Machine-learning estimates, not calculations

ML-r2SCAN+rVV10 predicts that cubic V(110)/cubic NbO(100) has a work of separation (WoS) of 4.68 J/m^2.

ML-r2SCAN+rVV10 predicts that P63/mmc Dy(0001) on Pm-3m Na3OCl(110) (remark: this method failed a lab check: work of separation) has a work of separation (WoS) of 1.22 J/m^2.

ML-r2SCAN+rVV10 predicts that tetragonal Hf5Te4(100)/cubic SiC2N4(110) (remark: this method failed a lab check: work of separation) has a work of separation (WoS) of 0.81 J/m^2.

ML-r2SCAN+rVV10 predicts that cubic Th(111)/tetragonal ZrS(001) has a work of separation (WoS) of 1.57 J/m^2.

ML-r2SCAN+rVV10 gives Pm-3m HoRh(111) on Pm-3m HoTl(110) a work of separation (WoS) of 2.72 J/m^2.

ML-r2SCAN+rVV10 gives hexagonal CdS(11-20)/tetragonal Ca4P2O(001) a work of separation (WoS) of 0.75 J/m^2.

ML-r2SCAN+rVV10 gives tetragonal Ta2B(001)/tetragonal V3B2(100) a work of separation (WoS) of 5.9 J/m^2.

ML-r2SCAN+rVV10 predicts that cubic PtIn2(111)/cubic Pd13Te3(111) has a work of separation (WoS) of 2.96 J/m^2.